Throughout this document, values are a machine-learned model's estimates of what the named functional would produce, not calculations or measurements. Some random noise has been added.

We consider the Al_i defect at the interface of TaV2 (relaxed from COD 1527465) on Si(110) (remark: an idealized interface), for which the surrogate r2SCAN bulk-to-interface transfer energy (dopant energy at the best interface site minus that in the semiconductor) is -2.8 eV.
[surrogate r2SCAN] The segregation energy for an interface between amorphous Y2O3 and Si(001) containing Sb occupying one Si site (remark: an idealized interface; a learned potential made the glass) is -0.3 eV.
The table lists the surrogate r2SCAN interface segregation energy (lowest-energy interface site minus semiconductor bulk site) for a single Se atom replacing Si at the boundary between Si(001) and a film of ZrW2 (remark: an idealized interface) as -2.0 eV.
The interfacial dopant segregation energy for the Hf2Cu/Si(110) interface with S at a site normally held by Si (remark: an idealized interface), according to surrogate r2SCAN, is about -3.4 eV.
